Estimates, from a fitted model

For each compound: ML-estimated linear coefficient of thermal expansion [10⁻⁶/K]; ML-estimated mean atomic volume [Å³ per atom]; ML-estimated enthalpy of formation [eV/at.]
Mg3(O25B4)2: 27, 13.74, -0.87
cubic TiC0.83N0.17 (space group Fm-3m): 9, 10.39, -1.13
SrLiAlBr6: 30, 30.1, -1.88
Mn2Ge0.9Bi0.1: 18, 14.39, -0.16
O0.8Te1.2Br: 25, 25.7, -0.64
NaTaS2O7: 19, 13.66, -2.01
Zn2Os2O7: 4.8, 10.94, -1.34
TaC0.564Fe0.376 (space group Fm-3m): 6.7, 12.64, -0.46